Approximate values from a learned model for possibly hypothetical materials (not calculations):

## bilayer Ni2CuSe4
ML-r2SCAN+rVV10 results
remark: this method failed a lab check
work of separation W_sep: 0.51 J/m²

## amorphous Si87P13
ML-r²SCAN results
remark: a learned potential made the glass
dens.: 3.5 g/cm^3

## Ta4Nb4Sb3C6 in P-6m2, (0001) surface plane
ML-r²SCAN results
WF: 4.7 eV

## AlSi4As in Pmn21, arsenic vacancy defect
ML-DD-RSH-CAM results
remark: further charges may be stable
trap level E_t − E_v (+/0): 0.5 eV

## GaAsO3 in P6322, (0001) surface plane
ML-r²SCAN results
valence band maximum below the vacuum level: 6.2 eV

## V6SnIn2 in Immm
ML-r²SCAN results
enthalpy of formation: 0.0 eV/atom

## melt-quenched amorphous Si0.85Ti0.07Sc0.08O1.35N0.4
ML-r²SCAN results
remark: a learned potential made the glass
formation energy: -2.5 eV/atom

## melt-quenched amorphous Ge8Te29S63 (at.%)
ML-r2SCAN+rVV10 results
remark: a learned potential made the glass
dens.: 3.5 g/cm^3

## Ag2HgGeTeS3 in Cm, hydrogen interstitial
an ML model of the study of a defect (r2SCAN+rVV10, against HSE06's band edges) results
remark: further charges may be stable
ΔE_f of the defect at midgap under optimal growth conditions for its formation: 0.9 eV

## NbGaHgW in P-1
ML-r²SCAN results
rigidity modulus: 47 GPa

## Nb6BMo3N8 in R3c
ML-HSE results
estimated electronic band gap: 0.0 eV

## Li4Hg2P2Se in P-3m1, 300 K
ML-r2SCAN+rVV10 results
isotopically pure lattice thermal conductivity: 1.7 W/(m K)

## Sr2TiO4 in P21/c, H on O's site, in the growth that favours it most
ML-r2SCAN with HSE06 band edges results
remark: further charges may be stable
formation energy for E_F in the middle of the band gap: 0.3 eV

## Na4CoIr3S8 in R-3m, iridium-on-cobalt antisite
ML-r2SCAN with HSE06 band edges results
remark: further charges may be stable
trap level E_t − E_v (+/0): 0.5 eV

## ordered Sn0.5Ge0.5O2 in I41md, holmium on the tin site
ML-r2SCAN with HSE06 band edges results
remark: further charges may be stable; 4f levels left out
acceptor ionization energy (0/−): 0.8 eV

## Y5Si3/Ga2AsP(110) Schottky contact
ML-r2SCAN with HSE06 band edges results
remark: this method failed a lab check
n-SBH: 0.9 eV